Surrogate-model predictions

Calculations on cubic TiIr3(110) on a monoclinic Lu2WO6(101) substrate with ML-r2SCAN+rVV10 (remark: this method failed a lab check: work of separation) yield a work of separation of 2.1 J/m².
With ML-r2SCAN+rVV10, we obtain for Tl(0001) on MoO2(100) (tugarinovite structure) (remark: this method has passed no lab check, and failed one on pairs that react) a work of separation of 0.7 J/m².
With ML-r2SCAN+rVV10, we obtain for the interface between Rh(111) and ZrN(110) (rock salt structure) (remark: this method has passed no lab check, and failed one on pairs that react) a work of separation of 4.1 J/m².
With ML-r2SCAN+rVV10, we obtain for ZrSi2-type HfGe2(010) on a cubic ScB12(100) substrate a work of separation of 3.3 J/m².
Calculations on cubic VN(100) on a tetragonal Cu2ZnSiTe4(110) substrate with ML-r2SCAN+rVV10 (remark: this method failed a lab check: work of separation) yield a work of separation of 0.8 J/m².
Calculations on cubic LaZn(110) on a fcc Co(100) substrate with ML-r2SCAN+rVV10 yield a work of separation of 3.1 J/m².
Calculations on Fm-3m ScSe(100) on Cmcm NiB(111) with ML-r2SCAN+rVV10 yield a work of separation of 1.9 J/m².
Calculations on Fm-3m TaC(100) on Fm-3m ThO2(110) with ML-r2SCAN+rVV10 (remark: this method failed a lab check: work of separation) yield a work of separation of 1 J/m².
Calculations on trigonal Ge2Sb2Te5(0001) on a hexagonal CdSe(0001)B substrate with ML-r2SCAN+rVV10 yield a work of separation of 0.4 J/m².
With ML-r2SCAN+rVV10, we obtain for cubic TiC(100) on a cubic OsSi(100) substrate (remark: this method failed a lab check: work of separation) a work of separation of 3.2 J/m².
With ML-r2SCAN+rVV10, we obtain for tetragonal V8N(110) on a hexagonal Ti5Si3(10-10) substrate a work of separation of 4.5 J/m².
Calculations on fcc Pd(110) on a rock-salt LiH(100) substrate with ML-r2SCAN+rVV10 (remark: this method failed a lab check: work of separation) yield a work of separation of 2 J/m².